According to ML-DFT-r2SCAN, the Cu–Al exchange defect in tetragonal AlIn₃Cu₂ (space group P4̄m2, #115) (charge: 0) has an antisite pair formation energy (nearby sites) of 0.55 eV.
According to ML-DFT-r2SCAN, the Sc–Y exchange defect in tetragonal Pt₃ScY₄ (space group I4/mcm, #140) (charge: 0) has an antisite pair formation energy (nearby sites) of 0.11 eV.
At the ML-DFT-r2SCAN level, the Ni–Pd exchange defect in hexagonal NiPdP (space group P6̄2m, #189) (charge: 0) shows an antisite pair formation energy (nearby sites) of 0.44 eV.
According to ML-DFT-r2SCAN, the Sb–Na exchange defect in rhombohedral NaSbS₂ (space group R3̄m, #166) (charge: 0) has an antisite pair formation energy (nearby sites) of 0.66 eV.
At the ML-r²SCAN+rVV10 level, the Pd–O exchange defect in trigonal PdO₂ (space group P3̄m1, #164) (charge: 0) shows an antisite pair formation energy (nearby sites) of 6.28 eV.
At the ML-DFT-r2SCAN level, Ge and Ta on each other's sites in Ta3Ge3C (space group Cmcm) (charge: 0) shows an antisite pair formation energy (nearby sites) of 3.65 eV.
According to ML-DFT-r2SCAN, the Nb–Ta exchange defect in tetragonal NbTa₄B₄ (space group I4/m, #87) (charge: 0) has an antisite pair formation energy (nearby sites) of 0.16 eV.
At the ML-DFT-r2SCAN level, P and Au on each other's sites in AuP3 (space group Im-3) (charge: 0) shows an antisite pair formation energy (nearby sites) of 1.81 eV.
According to ML-r²SCAN+rVV10, the Sn–S exchange defect in rhombohedral Sn₃S₄ (space group R3̄m, #166) (charge: 0) has an antisite pair formation energy (nearby sites) of 2.06 eV.
According to ML-r²SCAN+U, the Er–Fe exchange defect in orthorhombic Fe₄Er₂O₉ (space group Pbam, #55) (charge: 0) has an antisite pair formation energy (nearby sites) of 1.79 eV.
At the ML-DFT-r2SCAN level, Bi and Ba on each other's sites in Ba7Bi8O24 (space group Pm-3m) (charge: 0) shows an antisite pair formation energy (nearby sites) of 2.40 eV.
At the ML-DFT-r2SCAN level, Hf and Th on each other's sites in Th4HfGe3 (space group I4/mcm) (charge: 0) shows an antisite pair formation energy (nearby sites) of 0.43 eV.
At the ML-DFT-r2SCAN level, the Zr–C exchange defect in trigonal Zr₉C₂N₄ (space group P3̄c1, #165) (charge: 0) shows an antisite pair formation energy (nearby sites) of 7.91 eV.
According to ML-DFT-r2SCAN, Ag and Ta on each other's sites in TaAg2 (space group P6222) (charge: 0) has an antisite pair formation energy (nearby sites) of 1.04 eV.
According to ML-DFT-r2SCAN, Mg and Zn on each other's sites in MgZn3O4 (space group P-43m) (charge: 0) has an antisite pair formation energy (nearby sites) of -0.02 eV.
At the ML-DFT-r2SCAN level, the Mn–Ge exchange defect in cubic Mn₃Ge (space group Pm3̄n, #223) (charge: 0) shows an antisite pair formation energy (nearby sites) of 1.47 eV.